Estimates for ideal, clean interfaces

{"compound": "TaN(100) (Fm-3m) grown on Y₆WO₁₂(01-12) (R-3)", "method": "estimated r2SCAN+rVV10", "remark": "this method failed a lab check: work of separation", "work of separation [J/m²]": 1.89}